ML estimates for known or invented materials (not calculations).

With ML-r2SCAN meta-GGA, we obtain for CdPrRbTe₃ [Cmcm, #63] an electronic permittivity by r2SCAN of 6.24.